Estimated by a model fitted to DFT

Formula  Symmetry  Case  Functional  Migration barrier [eV]
SiC  P6_3mc, #186  V_Si-mediated Mo_Si diffusion, 4H, q = +1  estimated HSE06  5.89